Machine-learning estimates, not calculations

Calculations on Fm-3m NaF(100) on F-43m YPtSb(100) with estimated r2SCAN+rVV10 yield a work of separation of 0.51 J/m².
Calculations on the P-3m1 SnS$_2$(0001)/P6$_3$/mmc SrCuAs(0001) interface with estimated r2SCAN+rVV10 yield a work of separation of 1.03 J/m².
With estimated r2SCAN+rVV10, we obtain for the F-43m InAs(100)/P4$_2$/mnm GeO$_2$(100) interface a work of separation of 0.57 J/m².
With estimated r2SCAN+rVV10, we obtain for the Fm-3m InTe(111)/I4/mmm Gd$_2$BiO$_2$(101) interface a work of separation of 0.72 J/m².
Calculations on the P4/nmm HfSiS(001)/Pm-3m SrMg(100) interface with estimated r2SCAN+rVV10 yield a work of separation of 1.1 J/m².
With estimated r2SCAN+rVV10, we obtain for the I4/mmm TiAl$_3$(101)/P4/nmm CaHCl(001) interface (remark: this method failed a lab check: work of separation) a work of separation of 0.29 J/m².
With estimated r2SCAN+rVV10, we obtain for R-3m Sr3V2O8(01-12) on Pnma NdRhO3(100) a work of separation of 1.62 J/m².
Calculations on the Fm-3m Al(111)/F-43m ZnS(110) interface with estimated r2SCAN+rVV10 (remark: this method failed a lab check: work of separation) yield a work of separation of 0.53 J/m².
With estimated r2SCAN+rVV10, we obtain for the P2$_1$ Te$_2$O$_5$(10-1)/Fm-3m Mg$_2$Sn(111) interface a work of separation of 2.43 J/m².
With estimated r2SCAN+rVV10, we obtain for the Pm-3m CoGa(110)/I4/mcm CuAl$_2$(211) interface a work of separation of 3.19 J/m².
Calculations on the Im-3m Nb(110)/Pm-3m Ca$_3$BiN(110) interface with estimated r2SCAN+rVV10 (remark: this method failed a lab check: work of separation) yield a work of separation of 1.12 J/m².
Calculations on the Fm-3m Au(111)/P4/mbm Nb$_3$Si$_2$(100) interface with estimated r2SCAN+rVV10 yield a work of separation of 3.24 J/m².